At the ML-r2SCAN+rVV10 level, monolayer PtSe2 on NbC(100) shows an unrelaxed work of adhesion of 1.00 J/m^2. At the ML-r2SCAN+rVV10 level, 1L-PtTe2/TaS2 shows an unrelaxed work of adhesion of 0.36 J/m^2. According to ML-r2SCAN+rVV10, monolayer MoSSe (Se side down) on Al(110) has an unrelaxed work of adhesion of 0.60 J/m^2. According to ML-r2SCAN+rVV10, 1L-GeS/In(101) has an unrelaxed work of adhesion of 0.49 J/m^2. At the ML-r2SCAN+rVV10 level, 1L-MoSe2/Td-WTe2 shows an unrelaxed work of adhesion of 0.27 J/m^2. According to ML-r2SCAN+rVV10, monolayer MoSe2 on ZrSiTe has an unrelaxed work of adhesion of 0.29 J/m^2. According to ML-r2SCAN+rVV10, 1L-GeS/Ta(110) has an unrelaxed work of adhesion of 5.05 J/m^2. At the ML-r2SCAN+rVV10 level, 1L-Bi2Se3/Co(10-10) shows an unrelaxed work of adhesion of 3.24 J/m^2. At the ML-r2SCAN+rVV10 level, 1L-MoTe2/ZrTe2 shows an unrelaxed work of adhesion of 0.27 J/m^2. According to ML-r2SCAN+rVV10, 1L-BiOI/Tl(10-10) has an unrelaxed work of adhesion of 0.32 J/m^2. At the ML-r2SCAN+rVV10 level, 1L-PdSe2/TaC(100) shows an unrelaxed work of adhesion of 1.49 J/m^2. At the ML-r2SCAN+rVV10 level, 1L-GeS/NiSi2(110) shows an unrelaxed work of adhesion of 0.62 J/m^2. At the ML-r2SCAN+rVV10 level, 1L-GeS/Ni(111) shows an unrelaxed work of adhesion of 2.14 J/m^2. According to ML-r2SCAN+rVV10, monolayer α-In2Se3 (octahedral In down) on ZrC(100) has an unrelaxed work of adhesion of 0.70 J/m^2. According to ML-r2SCAN+rVV10, 1L-WS2/NbN(100) has an unrelaxed work of adhesion of 1.01 J/m^2. According to ML-r2SCAN+rVV10, 1L-α-In2Se3 (tetrahedral In down)/Pb(100) has an unrelaxed work of adhesion of 0.28 J/m^2.